| Formula | Space group | System | Functional | Remark | Result |
|---|---|---|---|---|---|
| melt-quenched amorphous Ba20.5Ge19.7O59.8 | - | - | ML-DFT-r2SCAN | a learned potential made the glass | total dielectric constant (electronic + ionic) 11.9 |
| amorphous zirconium-cobalt-niobium-boron (33 at.% Zr, 31 at.% Co, 13 at.% Nb and 23 at.% B) | - | - | ML-DFT-r2SCAN | a learned potential made the glass; the modulus is about 15% above a fully relaxed glass's | elastic modulus 135 GPa |
| Mn6Fe6GeSi3 | R-3m | - | ML-DFT-r2SCAN | - | bulk resistivity at room temperature 81 μΩ cm |
| ZnTe–AlSb0.3125As0.6875 heterointerface grown on In0.375Ga0.625Sb(001) | - | - | ML-HSE06+SOC | this method failed a lab check | VBO (ZnTe relative to AlAs0.6875Sb0.3125) -0.18 eV |
| In0.1875Ga0.8125As0.0625Sb0.9375–Zn0.9375Mg0.0625S0.3125Se0.6875 heterointerface grown on Hg0.5625Zn0.4375Se(001) | - | - | ML-HSE06+SOC | this method failed a lab check | VBO (In0.1875Ga0.8125As0.0625Sb0.9375 relative to Zn0.9375Mg0.0625S0.3125Se0.6875) 1.62 eV |
| trigonal Si3Ag6Se6S2O | P3m1 | - | ML-r2SCAN+rVV10 | without LO-TO splitting | highest phonon wavenumber at q = 0 (without LO–TO splitting) 827 1/cm |
| Li3NbS4 | Pna21 | (010) surface | ML-DFT-r2SCAN | - | ionisation energy 6.43 eV |
| orthorhombic BaP4S2 | Pnma | - | ML-r2SCAN and r2SCAN+rVV10 | - | εs 10.3 |
| hexagonal Rb2TiCu3PtO7 | P63mc | - | ML-r2SCAN, with HSE06's ε∞ | - | εs 10.5 |
| monoclinic Ca2ScMoO6 | C2/m | - | ML-r2SCAN+U | - | conduction-band effective mass 1.04 m_0 |
| orthorhombic GdMg24Sc7N24 | Amm2 | - | ML-DFT-r2SCAN | without LO-TO splitting | highest phonon wavenumber at q = 0 (without LO–TO splitting) 713 1/cm |
| cubic Na9As3Bi4 | Pm-3m | - | ML-r2SCAN+rVV10 | - | bulk modulus B 29.6 GPa |
| Ta3N5(110) deposited on Ba2ZnSb2(010) | - | - | ML-r2SCAN+rVV10 | this method failed a lab check | work of separation W_sep 0.93 J m-2 |
| tetragonal Th2Pt2Au(211) surface | P4/mbm | - | ML-DFT-r2SCAN | - | work function Φ 3.31 eV |
| tetragonal Ru5Al4Ge(101) surface | P4/mmm | - | an ML model of the study of adsorption in HSE06 (starting from r2SCAN's structures) | - | HSE06 adsorption energy of C 1.67 eV |
| Ca2AuGe3 | P6/mmm | Ge and Au on each other's sites, charge: 0 | ML-DFT-r2SCAN | - | formation energy of a pair of neighbouring anti-site defects 0.69 eV |